Estimates, from a fitted model

Columns: ML-estimated static dielectric constant; ML-estimated formation enthalpy [eV/atom]; ML-estimated energy gap [electronvolts]
Sm2Sr5Nb2SiO15, 25 -3.38 4.1
K4Zn4Cl10O, 6.5 -1.82 5.6
Pr3Ge2Cl3O7, 12 -2.92 4.7
CdSe2H2, 8 -0.28 2.8
KH4C4BrCl2O3, 4.6 -0.77 4.7
PrLa2ClO4, 19 -3.65 4.7
Ir2PdYBrO6, 11 -1.53 0.9
Bi2K4O5, 10 -1.50 2.9